{"formula": "Tb₄Si₃Se₃S₁₂", "sg": "P2", "xc": "ML-r2SCAN meta-GGA", "static dielectric constant ε0": 13.1}